# A fitted model's guesses for materials that may not exist (not simulated directly)

DyH₂(111) (Fm-3m) with a Ru₄Si₃(010) (Pnma) overlayer; ML-r2SCAN+rVV10 (remark: this method failed a lab check); W_sep 2.66 J m⁻²
Pm-3m LaB6(111) on Pmn21 Cu3PSe4(010); ML-r2SCAN+rVV10 (remark: this method failed a lab check); W_sep 0.77 J m⁻²